Neural-network predictions for possibly hypothetical materials (not calculations)

[ML-r2SCAN] Al16Cu20Ge(110) surface (C2): WF = 4.52 eV
[ML-r2SCAN] BaSr7Mg10Al9Ag12(100) surface (I4mm): WF = 3.40 eV
[ML-r2SCAN] LiMgZr2Pd2(112) surface (P4mm): WF = 3.59 eV
[ML-r2SCAN] Tc2PdSi(100) surface (F-43m): WF = 4.47 eV